- Na2La2ZrSe6 [P2/c]: ML-hybrid DFT (HSE06) high-frequency relative permittivity 5.92